Neural-network predictions.

At the ML-r²SCAN+rVV10 with HSE06 band edges level, tetragonal GeO2(101) deposited on tetragonal InGaSb2(112) [zincblende (110)] shows a VBO (GeO2 relative to InGaSb2) of -3.13 eV. According to ML-r²SCAN+rVV10 with HSE06 band edges, tetragonal PdS(110) deposited on rhombohedral Al2O3(0001) has a VBO (PdS relative to Al2O3) of 0.96 eV.